Surrogate-model predictions

Ru(0001) on MoSi2(110) (molybdenum disilicide structure) by ML-predicted r²SCAN+rVV10 (remark: this method has passed no lab check, and failed one on pairs that react) → ideal work of separation (W_sep) 4.84 J/m2
cubic Ti3InN(111)/rhombohedral RbTmO2(0001) stack by ML-predicted r²SCAN+rVV10 (remark: this method failed a lab check: work of separation) → separation work 0.47 J/m2
Cmcm ZrGe2(010) on P63/mcm Hf5Si3(10-10) by ML-predicted r²SCAN+rVV10 → separation work 4.21 J/m2
tetragonal Hf2Si(101)/rhombohedral RbHoO2(10-14) stack by ML-predicted r²SCAN+rVV10 (remark: this method failed a lab check: work of separation) → separation work 1.49 J/m2
cubic HoAs(100)/cubic HfB12(100) stack by ML-predicted r²SCAN+rVV10 → separation work 1.97 J/m2
cubic Al(100)/trigonal Ho2O2Se(01-11) stack by ML-predicted r²SCAN+rVV10 (remark: this method failed a lab check: work of separation) → separation work 1.06 J/m2
tetragonal ZrH2(101)/orthorhombic YSi(010) stack by ML-predicted r²SCAN+rVV10 → separation work 1.55 J/m2
tetragonal Hf3Ge2(100)/tetragonal RuIn3(001) stack by ML-predicted r²SCAN+rVV10 (remark: this method failed a lab check: work of separation) → separation work 2.81 J/m2
cubic YB6(110)/cubic RuAl(110) stack by ML-predicted r²SCAN+rVV10 → separation work 3.88 J/m2
Ce(111) on ReB2(11−20) (rhenium diboride structure) by ML-predicted r²SCAN+rVV10 (remark: this method has passed no lab check, and failed one on pairs that react) → ideal work of separation (W_sep) 4.23 J/m2
rhombohedral PdCoO2(01-15)/orthorhombic Cr3C(001) stack by ML-predicted r²SCAN+rVV10 → separation work 4.54 J/m2
Pm-3m PrMg(111) on I4/mcm Mo5Si3(101) by ML-predicted r²SCAN+rVV10 → separation work 3.03 J/m2
film of TiN(001) on Ti5Si3(10−10) by ML-predicted r²SCAN+rVV10 (remark: this method has passed no lab check, and failed one on pairs that react) → ideal work of separation (W_sep) 1.9 J/m2
Pm-3m VIr3(111) on P42/mnm V8N(100) by ML-predicted r²SCAN+rVV10 → separation work 5.99 J/m2
tetragonal Sn(110)/hexagonal K3Bi(10-10) stack by ML-predicted r²SCAN+rVV10 (remark: this method failed a lab check: work of separation) → separation work 0.69 J/m2
R-3m B6As(10-11) on Fm-3m BaF2(110) by ML-predicted r²SCAN+rVV10 → separation work 0.42 J/m2
orthorhombic Sb2S3(101)/cubic CaF2(110) stack by ML-predicted r²SCAN+rVV10 → separation work 0.29 J/m2
tetragonal MgF2(100)/monoclinic HgCdO2(11-1) stack by ML-predicted r²SCAN+rVV10 → separation work 0.56 J/m2
orthorhombic TaIrTe4(001)/rhombohedral Ni3Se2(01-12) stack by ML-predicted r²SCAN+rVV10 → separation work 0.29 J/m2
Pmc21 AlGaN2(010) [wurtzite (10-10)] on I41/amd LuVO4(110) by ML-predicted r²SCAN+rVV10 → separation work 1.32 J/m2
hexagonal InN(10-10)/orthorhombic BaH2(001) stack by ML-predicted r²SCAN+rVV10 → separation work 1.3 J/m2
TaN(10-11) (P-62m)/orthorhombic PtGe(011) stack by ML-predicted r²SCAN+rVV10 → separation work 2.24 J/m2
cubic Co(110)/orthorhombic DyCl3(001) stack by ML-predicted r²SCAN+rVV10 (remark: this method failed a lab check: work of separation) → separation work 0.88 J/m2
cubic RuAl(111)/cubic Ag(110) stack by ML-predicted r²SCAN+rVV10 → separation work 2.69 J/m2
film of Ca(111) on NbN(001) by ML-predicted r²SCAN+rVV10 (remark: this method has passed no lab check, and failed one on pairs that react) → ideal work of separation (W_sep) 1.42 J/m2
Pm-3m HoHg(111) on P63/mmc Ru(10-10) by ML-predicted r²SCAN+rVV10 → separation work 3.89 J/m2
trigonal Ag2F(10-10)/tetragonal Fe2B(101) stack by ML-predicted r²SCAN+rVV10 → separation work 1.89 J/m2
hexagonal Ti3Al(10-10)/orthorhombic PtF4(110) stack by ML-predicted r²SCAN+rVV10 (remark: this method failed a lab check: work of separation) → separation work 7.01 J/m2
film of TiAl(101) on Pd2Si(11−21) by ML-predicted r²SCAN+rVV10 (remark: this method has passed no lab check, and failed one on pairs that react) → ideal work of separation (W_sep) 3.47 J/m2
Pm-3m PrMg(100) on Fm-3m ThSe(100) by ML-predicted r²SCAN+rVV10 → separation work 1.17 J/m2
monoclinic MoO2(100)/cubic Au(111) stack by ML-predicted r²SCAN+rVV10 → separation work 1.12 J/m2
Cmcm ZrSi2(021) on Pm-3m MgAu(100) by ML-predicted r²SCAN+rVV10 → separation work 2.11 J/m2